- Cr2TeW2O16F3 (C2/c): ML-r2SCAN mean linear thermal expansion at 300 K 15.9 ppm/K
- Li<sub>2</sub>TaVO<sub>6</sub> (R3): ML-r2SCAN bulk modulus 117 GPa
- Mo8Si15Se (Immm): ML-r2SCAN formation energy -0.38 eV/atom
- PtNiRh2 (P42/mmc): ML-r2SCAN shear modulus 115 GPa
- amorphous SiO<sub>2</sub>/HfO<sub>2</sub> stack with an oxide layer whose cations are 75% terbium and 25% gallium: ML-r2SCAN (remark: a learned potential made the glass; this method failed a lab check; the HfO2 is largely crystalline) threshold shift -0.321 V
- Li<sub>2</sub>Sn<sub>2</sub>O<sub>3</sub> (I2<sub>1</sub>3): ML-r2SCAN formation energy -1.65 eV/atom
- Ga<sub>2</sub>AlAs<sub>3</sub> (Pmn2<sub>1</sub>), (010) surface: an ML model of the study of adsorption in HSE06 (starting from r2SCAN+rVV10's structures) adsorption energy of S by HSE06 0.29 eV
- Zn<sub>2</sub>Ni<sub>3</sub>Mo<sub>3</sub>W<sub>2</sub>O<sub>20</sub> (Cc), Nd incorporated on the Mo sublattice (Nd<sub>Mo</sub>), at the chemical potential limit most favorable to the defect: ML-r2SCAN with HSE06 band edges (remark: further charges may be stable) formation energy with Fermi level in mid gap 4.73 eV
- amorphous Nb<sub>0.82</sub>Hf<sub>0.18</sub>O<sub>2.41</sub>: ML-r2SCAN+rVV10 (remark: a learned potential made the glass) density 4.90 g/cm³
- Cu(Y) alloy at 700 K: ML-r2SCAN free energy of segregation to grain boundaries -1.42 eV
- Cu<sub>2</sub>ZnGeTe<sub>4</sub>(001) covered by Ca<sub>3</sub>Ti<sub>2</sub>O<sub>7</sub>(100): ML-r2SCAN+rVV10 (remark: this method failed a lab check) work of separation 0.89 J/m²
- ZrPt<sub>3</sub> contact on InP(110): ML-r2SCAN interface energy 0.81 J/m²